AgNiInGaTe$_{4}$ (I$\bar{4}$), (100) surface
functional: ML-RPBE
adsorption energy of Cl by RPBE: -0.49 eV

Zr$_{12}$Al$_{4}$Ga$_{2}$Au (I$\bar{4}$m2), (100) surface
functional: ML-r2SCAN meta-GGA
work function: 3.84 eV

interface of AlP$_{0.25}$Sb$_{0.75}$ with InAs$_{0.875}$Sb$_{0.125}$, strained to GaSb (001)
functional: ML-HSE06+SOC
remark: this method failed a lab check
electron barrier from the first layer into the second: -1.06 eV

Ru(0001)–La-ended La$_{2}$SiO$_{5}$(010) interface
functional: ML-r²SCAN+rVV10 with HSE06 band edges
electron barrier: 2.50 eV